Provenance: each value below was estimated by a machine-learned model emulating the named method, and none was calculated or measured. Some random noise has been added.

In the case of the oxygen–oxygen complex (O_{Ge}–O_{i}) in α-germanium, the association energy (neutral pair from neutral constituents, positive = bound) from estimated hybrid DFT (HSE06) is 1.72 eV.
In the estimated DFT (r2SCAN) description of the Sn(100)/MnP-structured PtSi(111) junction incorporating 7.5 atoms of Cl per square nanometre (remark: not checked against measurements), the relaxed work of separation (cost per unit area of detaching the film, with the impurity on the more favourable face) is 0.6 J m-2.
For the association energy (energy released on pairing, with all species neutral) of Si substituting for Se next to the Re-on-W substitution in ML WSe$_2$, estimated hybrid DFT (HSE06) yields 1.2 eV.
Next is a single Ru interstitial held at a dopant-vacancy complex of composition Si3V in diamond-cubic Ge (Fd-3m, #227), where estimated hybrid DFT (HSE06) puts the capture energy (drop in energy on adding one neutral interstitial to the neutral cluster) at 4.95 eV.
As for V(Ce)–Re(Ce) in ceria (cerium dioxide) (Fm-3m, No. 225), the complex binding energy (> 0 is attractive) for neutral defects with estimated hybrid DFT (HSE06) comes out at 1.15 eV.
The estimated DFT (r2SCAN) number for the interfacial work of separation (both surfaces relaxed, impurity retained by the one that binds it more strongly) of Rh(111)/HfO$_2$(001) (baddeleyite type) with S at an areal density of 5.1 nm^-2 between film and substrate (remark: not checked against measurements) is 0.2 J m-2.
Question: For the vacancy-dopant cluster Bi2P2V in diamond-cubic Ge (Fd-3m), what is the total neutral-cluster binding energy in estimated hybrid DFT (HSE06)? Answer: 6.2 eV.
Property: film-substrate work of separation (including relaxation, with the impurity remaining on the surface where it is more stable); system: Cu(111) in contact with B-terminated aluminium diboride-structured NbB$_2$(0001) across an interface containing 12.0 atoms/nm² of Zr (remark: this method has passed no lab check, and failed one on pairs that react); estimated r2SCAN+rVV10 value: 4.07 J m-2.
Result for Pd(111) in contact with HfO$_2$(101) (tetragonal zirconia type) across an interface containing O at an areal density of 13.4 nm^-2 (remark: not checked against measurements), estimated DFT (r2SCAN) level, work of separation (relaxed, with the impurity staying on whichever surface gives the lower energy): about 0.1 J m-2.
The value we adopt for the estimated DFT (r2SCAN) work of separation of the interface between NiAl(110) and MnP-structured NiSi(111) containing 1/4 ML of H (remark: not checked against measurements) is 2.2 J m-2.
Checked the estimated DFT (r2SCAN) interface segregation energy (referenced to the dopant inside the semiconductor, negative if the best interface site attracts it) for the Hf$_2$Cu/Si(001) interface with Al substituting for Si (remark: an idealized interface) and got about -1.8 eV.
Entry for Cd on Al's site next to Na on La's site in rhombohedral LaAlO3 (R-3c): estimated hybrid DFT (HSE06) association energy (neutral pair from neutral constituents, positive = bound) = about 0.06 eV.
In the estimated hybrid DFT (HSE06) description of Ru at an interstitial site bound to a vacancy with two Zn on neighbouring lattice sites in α-germanium, the trap binding energy (last interstitial only, all species neutral, positive if trapped) is 2.3 eV.
Checked the estimated hybrid DFT (HSE06) Eb (positive if bound) for neutral pair from neutral constituents for Co incorporated on the Hf sublattice next to Zr in an interstitial position in tetragonal HfSiO4 (I4_1/amd, #141) and got about 11.7 eV.
At the estimated hybrid DFT (HSE06) level, the incremental binding energy (separate cluster and interstitial minus the combined complex, all neutral) for a vacant site bordered by one C in substitutional positions in diamond-cubic Ge (Fd-3m, No. 227) with one F atom in an interstitial position attached is about 2.03 eV.
In the case of the B–C complex (B_Ge–C_Si) in zinc-blende SiGe (F-43m, ordered alloy phase), the association energy (neutral defects, energy cost of separating the pair) from estimated hybrid DFT (HSE06) is -0.87 eV.
The predicted pairing energy (energy released on pairing) for neutral pair from neutral constituents for a vacancy of Mo next to interstitial F in 2H-MoS2 (P63/mmc), using estimated hybrid DFT (HSE06), is 1.4 eV.
